Estimates, from a fitted model

For each compound: ML-estimated energy gap [eV]; ML-estimated formation enthalpy per atom [eV/atom]
NaY(Hf₂O₅)₂ (P4₂/nbc): 5.56 -3.67
NaNdGa₄Se₇.₉₉S₀.₀₁: 2.46 -1.09
KYO₂: 6.05 -3.09
K₆Ta₀.₁₉Nb₃.₈₁S₂₅: 1.96 -0.90
H₀.₂₄Cd₀.₇₆O₂: 3.57 -0.75
RbEr₂AgO₄: 3.42 -2.79
Cu₂ZnSn₀.₆Si₀.₄S₄: 1.89 -0.63
AgYO₂: 3.69 -2.53
CsAg2TeSe6: 1.57 -0.30
CsHoSn₂S₆: 2.21 -1.17
CsTlBr4 (I41/a): 2.56 -1.10
Na₂K₆BeS₅: 3.20 -1.32
Mg₃MoN₄ (Pmn2₁): 3.10 -0.92
Sb₂Se₀.₈S₂.₂: 1.46 -0.28
Sr0.04Ca0.96GeWO6: 3.85 -2.47
B₂CaGa₂O₇: 5.43 -2.69